Surrogate-model predictions

ML-r2SCAN+rVV10 predicts that Fm-3m Th(111) on P-62m CaAgAs(10-10) (remark: this method failed a lab check: work of separation) has an ideal work of separation of 2.12 J/m^2.
ML-r2SCAN+rVV10 predicts that the cubic BaS(100)/cubic Ca3BiN(100) interface has an ideal work of separation of 0.7 J/m^2.
ML-r2SCAN+rVV10 predicts that the cubic Pd16S7(110)/chalcopyrite AgInTe2(110) interface (remark: this method failed a lab check: work of separation) has an ideal work of separation of 1.61 J/m^2.
ML-r2SCAN+rVV10 predicts that the tetragonal CuGaSe2(103)/rhombohedral CaPdF6(01-12) interface has an ideal work of separation of 0.8 J/m^2.
ML-r2SCAN+rVV10 predicts that the tetragonal SrMoO4(112)/orthorhombic ZnAs(100) interface has an ideal work of separation of 0.53 J/m^2.
ML-r2SCAN+rVV10 predicts that the orthorhombic Cu2SnTe3(010)/rhombohedral RbSmSe2(0001) interface (remark: this method failed a lab check: work of separation) has an ideal work of separation of 0.27 J/m^2.
ML-r2SCAN+rVV10 predicts that the tetragonal PaAs2(001)/rhombohedral NaYS2(0001) interface (remark: this method failed a lab check: work of separation) has an ideal work of separation of 0.29 J/m^2.
ML-r2SCAN+rVV10 gives the tetragonal CuAlSe2(110)/rhombohedral NaTmS2(0001) interface an ideal work of separation of 0.29 J/m^2.